Estimated by a model fitted to DFT

sphalerite (zinc sulfide), (Cl_S–Coᵢ) defect complex
functional: estimated DFT-HSE06
remark: shallow levels aren't counted
transition level below conduction band (+2/+1): 0.78 eV

zinc blende SiGe, (C_Si–Co_Ge) defect complex, modeled as an ordered alloy
functional: ML-estimated DFT-HSE06
remark: shallow levels aren't counted
transition level above valence band (0/-1): 0.7 eV

alpha-alumina in #167, (S_O–Niᵢ) defect complex
functional: surrogate DFT-HSE06
binding energy (positive if they attract) (Fermi level at the conduction band's bottom): 0.65 eV

monoclinic ZrO2 in P21/c, Ca on Zr's site next to P on O's site
functional: estimated DFT-HSE06
remark: shallow levels aren't counted
transition level below conduction band (+3/+1): 2.59 eV

boron nitride (BN) in #216, (Na_B–P_B) defect complex
functional: ML-estimated DFT-HSE06
remark: shallow levels aren't counted
transition level above valence band (0/-2): 5.45 eV

wurtzite aluminum nitride, (Zn_Al–Crᵢ) defect complex
functional: ML-predicted DFT-HSE06
binding energy (positive if they attract) (Zn_Al(0) + Cr_i(+3) → Zn_Al–Cr_i(+3)): 1.24 eV

4H-silicon carbide, (Cl_C–F_C) defect complex
functional: ML-predicted DFT-HSE06
remark: shallow levels aren't counted
transition level above valence band (0/-1): 2.91 eV

monoclinic HfO2 in P21/c, Hf on O's site next to a vacancy of Hf
functional: surrogate DFT-HSE06
binding energy (positive if they attract) (Hf_O(+6) + v_Hf(-2) → Hf_O–v_Hf(+4)): 7.95 eV

β-gallium oxide in #12, palladium diffusing interstitially, +3 charge state
functional: ML-estimated DFT-r2SCAN
migration barrier: 0.94 eV

orthorhombic disilicon dinitride oxide in #36, diffusion of the C_N-V_N complex, -2 charge state
functional: ML-predicted DFT-r2SCAN
migration barrier: 4.54 eV

HfZrO4 in Pc, Ga on Hf's site next to P on Zr's site, an ordered alloy
functional: ML-DFT-HSE06
remark: shallow levels aren't counted
transition level above valence band (-2/-4): 5.08 eV

cubic yttrium oxide in #206, (Si_O–Sn_Y) defect complex
functional: estimated DFT-HSE06
binding energy (positive if they attract) (Si_O(+2) + Sn_Y(+1) → Si_O–Sn_Y(+3)): 1.49 eV

hexagonal gallium nitride, (Fe_Ga–Mo_Ga) defect complex
functional: ML-DFT-HSE06
binding energy (positive if they attract) (Fe_Ga(0) + Mo_Ga(+3) → Fe_Ga–Mo_Ga(+3)): -0.05 eV

SiO2 in P3221, H migration by the interstitial mechanism, α-quartz, charge -1
functional: ML-DFT-HSE06
migration barrier: 0.73 eV

MgO in Fm-3m, Li on Mg's site next to Nb on Mg's site
functional: estimated DFT-HSE06
binding energy (positive if they attract) (Li_Mg(-1) + Nb_Mg(0) → Li_Mg–Nb_Mg(-1)): 0.12 eV

bixbyite indium oxide in #206, germanium diffusing interstitially, +4 charge state
functional: surrogate DFT-HSE06
migration barrier: 1.49 eV

hexagonal lanthanum oxide in #164, silicon diffusing interstitially, -2 charge state
functional: ML-predicted DFT-r2SCAN
migration barrier: 1.14 eV

zinc blende gallium arsenide, (Be_Ga–Crᵢ) defect complex
functional: ML-predicted DFT-HSE06
binding energy (positive if they attract) (Be_Ga(-1) + Cr_i(+1) → Be_Ga–Cr_i(0)): 0.54 eV

wurtzite ZnO in P63mc, interstitial Co next to interstitial Zn
functional: ML-estimated DFT-HSE06
binding energy (positive if they attract) (between neutral defects): -0.32 eV

GeO2 in P42/mnm, Cr migration by the interstitial mechanism, rutile, charge +3
functional: ML-DFT-r2SCAN
migration barrier: 1.61 eV

IGZO (InGaZnO₄) in #10, tin at the indium position next to a vanadium interstitial defect, modeled as an ordered alloy
functional: ML-DFT-HSE06
binding energy (positive if they attract) (Sn_In(+1) + vanadium_i(+2) → Sn_In–vanadium_i(+3)): -0.73 eV

wurtzite beryllium oxide, (C_Be–Kᵢ) defect complex
functional: ML-estimated DFT-HSE06
remark: shallow levels aren't counted
transition level above valence band (-3/-4): 9.28 eV

diamond cubic silicon, (Mnᵢ–Nᵢ) defect complex
functional: ML-estimated DFT-HSE06
binding energy (positive if they attract) (Mn_i(+1) + N_i(0) → Mn_i–N_i(+1)): 2.12 eV

zinc blende boron arsenide, (Si_As–Clᵢ) defect complex
functional: ML-predicted DFT-HSE06
remark: shallow levels aren't counted
transition level above valence band (0/-1): 1.6 eV